This document contains no calculations or measurements, only machine-learned estimates of what each named method would give. Some random noise has been added.

For a defect pair of Bi on the O site and an O vacancy defect in tetragonal OSn, the association energy for neutral pair from neutral constituents (energy released on pairing) at the estimated HSE06 level of theory is about 1.1 eV.
For a Zn–Zr defect pair (Zn_Ti–Zr_i) in antiferrodistortive SrTiO3, the estimated HSE06 binding energy (positive if they attract) (between neutral defects) is about 4.76 eV.
In the estimated HSE06 description of the phosphorus-gold pair (P$_\text{O}$–Au$_\text{i}$) in C-type scandium sesquioxide, the binding energy (positive if they attract) (between neutral defects) is 1.5 eV.
In the case of a single titanium adatom and one hydrogen atom in place of a host S atom on neighbouring sites in single-layer WS2, the pairing energy (isolated neutral defects minus neutral pair, positive if bound) from estimated HSE06 is 3.10 eV.
In the estimated HSE06 description of a complex of an Au interstitial defect and an O monovacancy in baddeleyite (zirconium dioxide), the binding energy (positive if they attract) (between neutral defects) is 5.6 eV.
Property: complex binding energy (neutral defects, positive = bound); system: a complex of a substitutional sodium impurity at the indium site and interstitial aluminum (Na_In–Al_i) in cubic diindium trioxide; estimated HSE06 value: about 5.30 eV.
Estimated HSE06 puts the binding energy (positive if they attract) (between neutral defects) for a defect pair of oxygen on the sulfur site and fluorine in an interstitial position in 2H-WS2 at 0.8 eV.
Within the estimated HSE06 approximation, the binding energy (neutral defects, positive if bound) for a complex of a substitutional Pd impurity at the Ge site and an O vacancy in rutile germania (P42/mnm) takes the value 2.5 eV.
At the estimated HSE06 level, the E_b for neutral defects (> 0 is attractive) for a pair made of an interstitial Mn atom and a N atom occupying an O lattice site (Mn_i–N_O) in anatase (titanium dioxide) is 2.9 eV.
For calcium at the gallium position complexed with tungsten at the gallium position in CuAu-type In0.5Ga0.5As (ordered arrangement of the alloy atoms), we find the estimated HSE06 binding energy (positive if they attract) (between neutral defects) to be about 0.6 eV.
Turning to a vacancy of In next to Sc on Ga's site in InGaZnO4 (P2/m, an ordered alloy), the estimated HSE06 binding energy (positive if they attract) (between neutral defects) amounts to -0.4 eV.
